Estimated by a model fitted to DFT

According to ML-r2SCAN+rVV10, Sr(001) on a FeB-type HfSi(111) substrate (remark: this method has passed no lab check, and failed one on pairs that react) has a work of interfacial separation per unit area of 1.52 J/m². At the ML-r2SCAN+rVV10 level, Bi₂Ru₂O₇(100) grown on NiSi(001) shows an interface separation energy of 3 J/m². According to ML-r2SCAN+rVV10, Pm-3m TbHg(111) on Pm-3m LaSn3(111) has an interface separation energy of 1.82 J/m². At the ML-r2SCAN+rVV10 level, Ti₂C(100) grown on NaRhO₂(101̄4) (remark: this method failed a lab check: work of separation) shows an interface separation energy of 4.13 J/m². According to ML-r2SCAN+rVV10, InBi(001) grown on Au(110) has an interface separation energy of 1.21 J/m². According to ML-r2SCAN+rVV10, cubic CuI(110) grown on PdSe₂(001) has an interface separation energy of 0.22 J/m². According to ML-r2SCAN+rVV10, Pt₃Sn(111) on a Sn-terminated orthorhombic perovskite-type SrSnO₃(010) substrate (remark: this method failed a lab check: a work of adhesion's change between two substrates) has a work of interfacial separation per unit area of 1.71 J/m². At the ML-r2SCAN+rVV10 level, Pm-3m YB6(110) on Pm-3m ScPt(110) shows an interface separation energy of 3.17 J/m².